Estimates from a network trained on simulations for materials that may not exist

| crystal | functional | remark | threshold voltage shift ΔV_th [V] |
|---|---|---|---|
| amorphous SiO2/HfO2 with an oxide layer of 75% Mo and 25% Dy | ML-DFT (r2SCAN) | a learned potential made the glass; this method failed a lab check; the HfO2 is largely crystalline | -0.240 |
| amorphous SiO2–HfO2 dielectric stack incorporating a layer of Pm–Zr–O with cation fractions of 75% Pm and 25% Zr | ML-DFT (r2SCAN) | a learned potential made the glass; this method failed a lab check; the HfO2 is largely crystalline | -0.441 |
| stack with a mixed oxide of aluminum (50%) and scandium (50%) between amorphous SiO2 and amorphous HfO2 at a coverage of 3.6×10¹⁴ cations/cm² | ML-DFT (r2SCAN) | a learned potential made the glass; this method failed a lab check; the HfO2 is largely crystalline | -0.018 |
| amorphous SiO2–HfO2 dielectric stack incorporating a layer of Ra–Ce–O with cation fractions of 75% Ra and 25% Ce | ML-DFT (r2SCAN) | a learned potential made the glass; this method failed a lab check; the HfO2 is largely crystalline | -0.909 |
| amorphous SiO2/HfO2 with an oxide layer of 50% Ba and 50% Pa | ML-DFT (r2SCAN) | a learned potential made the glass; this method failed a lab check; the HfO2 is largely crystalline | -0.688 |
| amorphous SiO2/HfO2 gate stack with 3.6×10¹⁴ cations/cm² in its SnO_x dipole layer | ML-DFT (r2SCAN) | a learned potential made the glass; this method failed a lab check; the HfO2 is largely crystalline | -0.016 |
| amorphous SiO2/HfO2 with an oxide layer of 75% In and 25% Eu | ML-DFT (r2SCAN) | a learned potential made the glass; this method failed a lab check; the HfO2 is largely crystalline | -0.225 |
| amorphous SiO2/HfO2 with an oxide layer of 75% P and 25% Ce | ML-DFT (r2SCAN) | a learned potential made the glass; this method failed a lab check; the HfO2 is largely crystalline | -0.635 |
| amorphous SiO2/HfO2 with an oxide layer of 75% In and 25% B | ML-DFT (r2SCAN) | a learned potential made the glass; this method failed a lab check; the HfO2 is largely crystalline | -0.133 |
| amorphous SiO2–HfO2 dielectric stack incorporating a layer of Eu–Sr–O with cation fractions of 50% Eu and 50% Sr | ML-DFT (r2SCAN) | a learned potential made the glass; this method failed a lab check; the HfO2 is largely crystalline | -0.844 |
| amorphous SiO2–HfO2 dielectric stack incorporating a layer of Pr–W–O with cation fractions of 50% Pr and 50% W | ML-DFT (r2SCAN) | a learned potential made the glass; this method failed a lab check; the HfO2 is largely crystalline | -0.383 |
| amorphous SiO2–HfO2 dielectric stack incorporating a layer of La–Ta–O with cation fractions of 75% La and 25% Ta | ML-DFT (r2SCAN) | a learned potential made the glass; this method failed a lab check; the HfO2 is largely crystalline | -0.501 |
| amorphous SiO2–HfO2 dielectric stack incorporating a layer of Ga–Al–O with cation fractions of 75% Ga and 25% Al | ML-DFT (r2SCAN) | a learned potential made the glass; this method failed a lab check; the HfO2 is largely crystalline | 0.151 |
| amorphous SiO2–HfO2 dielectric stack incorporating a layer of Yb–Hg–O with cation fractions of 75% Yb and 25% Hg | ML-DFT (r2SCAN) | a learned potential made the glass; this method failed a lab check; the HfO2 is largely crystalline | -0.550 |
| amorphous SiO2–HfO2 dielectric stack incorporating a layer of Ho–Zr–O with cation fractions of 50% Ho and 50% Zr | ML-DFT (r2SCAN) | a learned potential made the glass; this method failed a lab check; the HfO2 is largely crystalline | -0.209 |
| amorphous SiO2–HfO2 dielectric stack incorporating a layer of V–Ba–O with cation fractions of 75% V and 25% Ba | ML-DFT (r2SCAN) | a learned potential made the glass; this method failed a lab check; the HfO2 is largely crystalline | -0.594 |
| amorphous SiO2/HfO2 with an oxide layer of 75% Ti and 25% Th | ML-DFT (r2SCAN) | a learned potential made the glass; this method failed a lab check; the HfO2 is largely crystalline | -0.137 |
| amorphous SiO2–HfO2 dielectric stack incorporating a layer of Ca–Ta–O with cation fractions of 75% Ca and 25% Ta | ML-DFT (r2SCAN) | a learned potential made the glass; this method failed a lab check; the HfO2 is largely crystalline | -0.703 |
| stack with a mixed oxide of barium (50%) and rubidium (50%) between amorphous SiO2 and amorphous HfO2 at a coverage of 3.6×10¹⁴ cations/cm² | ML-DFT (r2SCAN) | a learned potential made the glass; this method failed a lab check; the HfO2 is largely crystalline | -1.798 |
| amorphous SiO2–HfO2 dielectric stack incorporating a layer of Ac–Sc–O with cation fractions of 75% Ac and 25% Sc | ML-DFT (r2SCAN) | a learned potential made the glass; this method failed a lab check; the HfO2 is largely crystalline | -0.518 |
| amorphous SiO2–HfO2 dielectric stack incorporating a layer of Pa–Be–O with cation fractions of 75% Pa and 25% Be | ML-DFT (r2SCAN) | a learned potential made the glass; this method failed a lab check; the HfO2 is largely crystalline | -0.141 |
| amorphous SiO2/HfO2 with an oxide layer of 50% Na and 50% Gd | ML-DFT (r2SCAN) | a learned potential made the glass; this method failed a lab check; the HfO2 is largely crystalline | -1.102 |
| amorphous SiO2–HfO2 dielectric stack incorporating a layer of Ho–Ta–O with cation fractions of 75% Ho and 25% Ta | ML-DFT (r2SCAN) | a learned potential made the glass; this method failed a lab check; the HfO2 is largely crystalline | -0.235 |
| amorphous SiO2–HfO2 dielectric stack incorporating a layer of Po–Ti–O with cation fractions of 50% Po and 50% Ti | ML-DFT (r2SCAN) | a learned potential made the glass; this method failed a lab check; the HfO2 is largely crystalline | -0.741 |